These calculated values have been blurred a little, so none is exact

{"formula": "monoclinic HfO2", "case": "Y_Hf-Si_Hf complex", "xc": "approximate HSE06", "remark": "some electrons of Si_Hf–Y_Hf(-3) may be the host's own; some electrons of Si_Hf(-2) may be the host's own", "binding energy (positive if they attract) (Si_Hf(-2) + Y_Hf(-1) → Si_Hf–Y_Hf(-3)) [eV]": -0.06}